Surrogate-model predictions

We ran estimated r2SCAN on I(i) in charge state +3 in Hf0.5Zr0.5O2 in hafnia's polar orthorhombic form, with Hf and Zr in alternate (001) planes and found that its migration barrier is 1.71 eV.
When Ni substituting Ca and migrating via a Ca vacancy in the -1 charge state in fluorite CaF2 is calculated with estimated r2SCAN, the migration barrier is 2.12 eV.
When the +1 state of Fe_int in zinc-blende ZnTe is calculated with estimated r2SCAN, the migration energy is 0.44 eV.
When diffusion of interstitial vanadium in wurtzite AlN (1+ charge state) is calculated with ML-predicted r2SCAN, the migration barrier is 2.37 eV.
When O on the Ta site paired with a Ta vacancy in TaC (rock-salt) is calculated with surrogate r2SCAN, the energy barrier for diffusion (excluding formation) is 5.24 eV.
We ran ML-r2SCAN on the interstitial Zr atom in charge state +2 in InP (zinc-blende) and found that its diffusion barrier is 1.59 eV.
We ran ML-predicted HSE06 on vacancy-mediated Zr_Y (V_Y partner) [-2] in YOF (rhombohedral) and found that its migration enthalpy is 3.28 eV.
We ran ML-estimated r2SCAN on Ta_i [+1] in garnet Y3Al5O12 and found that its migration enthalpy is 1.25 eV.
We ran estimated r2SCAN on interstitially diffusing Sn carrying total charge 0 in ZnS (F-43m) (zinc-blende) and found that its migration barrier is 0.76 eV.
When interstitial Ge atoms with charge +4 in ZnSe (F-43m) (zinc-blende) is calculated with ML-predicted r2SCAN, the migration barrier is 1.57 eV.
When Cr in interstitial configuration with charge 0 in Al2O3 (R-3c) (corundum) is calculated with ML-predicted r2SCAN, the migration enthalpy is 3.17 eV.
We ran surrogate r2SCAN on the interstitial Nb atom [+2] in Ge (Fd-3m) (diamond-cubic) and found that its energy barrier for diffusion (excluding formation) is 1.49 eV.
We ran ML-estimated r2SCAN on Se substituting Ti and migrating via a Ti vacancy in TiN (Fm-3m) (rock-salt) and found that its activation energy for migration is 3.91 eV.
When diffusing P interstitials carrying total charge -1 in GaSb (zinc-blende) is calculated with ML-r2SCAN, the migration barrier is 0.78 eV.
We ran ML-estimated r2SCAN on interstitial Lu in charge state +3 in rock-salt MgO and found that its migration barrier is 3.6 eV.
When interstitial Ge diffusion in ZrO2 (P42/nmc) (tetragonal, charge 0) is calculated with ML-predicted HSE06, the migration barrier is 1.25 eV.
We ran ML-HSE06 on As atom at an interstitial site in charge state +5 in bixbyite Y2O3 and found that its diffusion barrier is 2.19 eV.
We ran ML-estimated HSE06 hybrid DFT on migration of the vanadium interstitial in α-quartz GeO2 (5+ charge state) and found that its migration barrier is 1.25 eV.
When Bi_int with charge +3 in SnO2 (P42/mnm) (rutile) is calculated with ML-HSE06, the energy barrier for diffusion (excluding formation) is 1.52 eV.
When migration of interstitial platinum in LaAlO3 (R-3c) (rhombohedral, charge +2) is calculated with ML-predicted HSE06, the migration barrier is 2.53 eV.
We ran ML-predicted r2SCAN on Ni migration by the interstitial mechanism in Cu2O (Pn-3m) (cuprite, charge +3) and found that its migration energy is 0.77 eV.
We ran estimated r2SCAN on Cu(Au) diffusing via V(Au) in Au (Fm-3m) (fcc) and found that its kinetic barrier to long-range diffusion is 0.48 eV.
We ran estimated HSE06 on Ge(i) in charge state 0 in In2O3 (bixbyite) and found that its energy barrier for diffusion (excluding formation) is 1.17 eV.
We ran surrogate HSE06 on the +2 state of Pd_i in zinc-blende BAs and found that its activation energy for migration is 1.84 eV.
When F atom at an interstitial site carrying total charge -1 in TiO2 (rutile) is calculated with ML-estimated HSE06, the migration barrier is 0.33 eV.
When As interstitial, q = +1 in litharge-type SnO is calculated with ML-estimated r2SCAN, the migration barrier is 0.92 eV.
When Lu(i), q = +1 in HfO2 (P21/c) (monoclinic) is calculated with estimated r2SCAN, the kinetic barrier to long-range diffusion is 2.44 eV.
We ran ML-r2SCAN on vacancy-mediated Bi diffusion in SiC (F-43m) (3C, on Si's site, paired with a vacancy of Si, charge +3) and found that its migration energy is 7.05 eV.
We ran surrogate HSE06 on the interstitial N atom in the +1 charge state in YF3 (orthorhombic) and found that its migration barrier is 1.26 eV.
When He in interstitial configuration [+2] in wurtzite ZnO is calculated with ML-r2SCAN, the hopping barrier for long-range diffusion is 1.1 eV.
We ran ML-predicted r2SCAN on N(O) diffusing via V(O) [+3] in Ga2O3 (β-phase) and found that its migration enthalpy is 1.94 eV.
When mobile interstitial Zn in charge state +2 in Si3N4 (P63/m) (β-phase) is calculated with surrogate r2SCAN, the migration barrier is 0.03 eV.